Estimates for ideal, clean interfaces

crystal	functional	remark	work of separation [J/m²]
LaMg2(110) deposited on PdGa(110)	surrogate r²SCAN+rVV10	-	2.88
TbVO4(100) deposited on YPtSb(110)	surrogate r²SCAN+rVV10	-	1.47
HfGe2(001) deposited on BaMg2P2(0001)	surrogate r²SCAN+rVV10	this method failed a lab check: work of separation	0.95
ZnCN2(110) deposited on Ba2ZnAs2(110)	surrogate r²SCAN+rVV10	-	0.73